ML estimates:

When half-Heusler PdTiGe (temperature: 300) is calculated with ML-r²SCAN, the mean κ_lat at 300 K with no phonon–isotope scattering (r2SCAN phonon BTE) is 26 W/m·K.